Neural-network predictions for materials that may not exist (not calculations):

Mg1 S41 Sn18 (space group P1)
functional: ML-r²SCAN+rVV10
hole eff. mass: 3.4 m₀